Estimated by a model fitted to DFT

At the estimated HSE06 level, the -1 state of mobile interstitial F in anatase TiO2 shows a diffusion barrier of 0.5 eV.
At the estimated r2SCAN level, interstitially diffusing Pd with charge 0 in bixbyite Sc2O3 shows a hopping barrier for long-range diffusion of 0.93 eV.
At the estimated r2SCAN level, Pd atom at an interstitial site in the +1 charge state in garnet Y3Al5O12 shows a migration barrier of 0.55 eV.
According to ML-HSE06, Sr_Zn–V_Zn pair, q = -2 in ZnO (space group P63mc) (wurtzite) has a rate-limiting migration barrier of 1.46 eV.
At the estimated r2SCAN level, interstitial Cr carrying total charge +3 in Si2N2O (space group Cmc21) (orthorhombic) shows a migration barrier of 0.7 eV.
According to estimated DFT (r2SCAN), vanadium interstitial migration in HfO<sub>2</sub> (space group Pca2<sub>1</sub>) (polar orthorhombic, charge state +3) has a migration barrier of 2.55 eV.
According to ML-estimated HSE06, C migration by the interstitial mechanism in GeO2 (space group P3121) (α-quartz, charge -2) has a migration barrier of 1.81 eV.
According to ML-predicted HSE06, interstitial Al diffusion in Si (space group Fd-3m) (diamond-cubic, charge -1) has a migration energy of 1.08 eV.
According to ML-predicted r2SCAN, the Be interstitial carrying total charge +2 in cuprite Cu2O has a hopping barrier for long-range diffusion of 0.67 eV.
At the surrogate HSE06 level, Zn atom at an interstitial site, q = 0 in ZrO2 (space group P42/nmc) (tetragonal) shows a rate-limiting migration barrier of 1.38 eV.
At the ML-estimated r2SCAN level, Ca in interstitial configuration carrying total charge +2 in 4H-SiC shows a migration energy of 2.41 eV.
According to ML-HSE06, the +3 state of P_O bound to a nearest-neighbour O vacancy in α-Al2O3 has a hopping barrier for long-range diffusion of 2.44 eV.
According to estimated HSE06, Be interstitial in the +2 charge state in BN (zinc-blende) has a migration barrier of 1.6 eV.
At the estimated r2SCAN level, vanadium migration by the interstitial mechanism in WSe2 (space group P63/mmc) (bulk 2H, charge +2) shows a migration barrier of 1.41 eV.
At the ML-predicted r2SCAN level, Pd_int in the +1 charge state in Si3N4 (space group P63/m) (β-phase) shows a diffusion barrier of 0.35 eV.
At the ML-HSE06 level, diffusing Na interstitials, q = +1 in bixbyite Y2O3 shows an energy barrier for diffusion (excluding formation) of 1.33 eV.
At the ML-predicted r2SCAN level, substitutional I on the O sublattice diffusing with a O vacancy with charge +1 in ZrSiO4 (space group I41/amd) (zircon-type) shows a kinetic barrier to long-range diffusion of 4.27 eV.
At the ML-predicted r2SCAN level, Mn on interstitial sites in charge state +2 in AlN (wurtzite) shows a migration barrier of 1.96 eV.
At the estimated r2SCAN level, mobile interstitial Nb [+2] in zinc-blende GaSb shows an activation energy for migration of 1.49 eV.
At the surrogate r2SCAN level, Al in interstitial configuration with charge +3 in ZnTe (space group F-43m) (zinc-blende) shows a diffusion barrier of 0.91 eV.
According to ML-r2SCAN, the +2 state of W_Cd bound to a nearest-neighbour Cd vacancy in zinc-blende CdTe has a kinetic barrier to long-range diffusion of 1.8 eV.
At the ML-predicted r2SCAN level, Sn_int(0) in AlAs (zinc-blende) shows a migration barrier of 1.01 eV.
According to estimated r2SCAN, B-site Nb with an adjacent B vacancy in the -1 charge state in zinc-blende BAs has a long-range migration barrier of 3.85 eV.
At the surrogate r2SCAN level, Zr_int(+2) in C (space group Fd-3m) (diamond-cubic) shows a migration barrier of 2.81 eV.